Predictions of a model fitted to DFT for known or invented materials (not calculations):

amorphous Ge29Sb17Se30S24 by ML-DFT-r2SCAN (remark: a learned potential made the glass) => static dielectric constant 17.4
SiO2–MgO–La2O3 glass (80.6 mol% SiO2, 17.3 mol% MgO, 2 mol% La2O3) by ML-DFT-r2SCAN (remark: a learned potential made the glass) => static dielectric constant 5.41
WO3–Na2O–La2O3–P2O5 glass (83 mol% WO3, 11.1 mol% Na2O, 2.9 mol% La2O3, 2.9 mol% P2O5) by ML-DFT-r2SCAN (remark: a learned potential made the glass) => static dielectric constant 9.9
Ge8As11Te37Se44 glass (at.%) by ML-DFT-r2SCAN (remark: a learned potential made the glass) => static dielectric constant 17.5